At the ML-r2SCAN+rVV10 with HSE06 band edges level, a MAX-phase Ti2AlN(0001)/tetragonal SnO2(101) Schottky contact (remark: this method failed a lab check) shows an electron barrier of -0.30 eV. According to ML-r2SCAN+rVV10 with HSE06 band edges, a cubic LaMg2(100)/TlAs(110) (F-43m) Schottky contact (remark: this method failed a lab check) has an electron barrier of -0.53 eV. At the ML-r2SCAN+rVV10 with HSE06 band edges level, a hexagonal Pt2B(0001)/tetragonal KAgO(110) Schottky contact (remark: this method failed a lab check) shows an electron barrier of 1.04 eV. According to ML-r2SCAN+rVV10 with HSE06 band edges, a trigonal Ta2C(0001)/wurtzite-derived Zn2PN3(100) Schottky contact (remark: this method failed a lab check) has an electron barrier of 1.66 eV. At the ML-r2SCAN+rVV10 with HSE06 band edges level, a hexagonal WN(10-12)/cubic GaN(110) Schottky contact (remark: this method failed a lab check) shows an electron barrier of 0.71 eV. According to ML-r2SCAN+rVV10 with HSE06 band edges, Cmcm TiSi2(021) on Pm-3m PbTiO3(100) (remark: this method failed a lab check) has an electron barrier of 0.25 eV. At the ML-r2SCAN+rVV10 with HSE06 band edges level, a tetragonal HfSiS(001)/C-type Dy2O3(110) Schottky contact (remark: this method failed a lab check; 4f levels left out) shows an electron barrier of 3.30 eV. According to ML-r2SCAN+rVV10 with HSE06 band edges, a tetragonal W5Si3(100)/tetragonal HgCdTe2(001) [zincblende (100)] Schottky contact (remark: this method failed a lab check) has an electron barrier of -0.25 eV.